Output of a DFT surrogate for real and hypothetical materials (not first-principles results)

| Formula | Space group | Method | Remark | Result |
|---|---|---|---|---|
| Y2Te3 | R-3 | ML-r2SCAN | - | electron effective mass 0.75 electron masses |
| GaAs(001)/TaB interface | - | ML-r2SCAN with HSE06 band edges | this method failed a lab check | electron barrier 0.67 eV |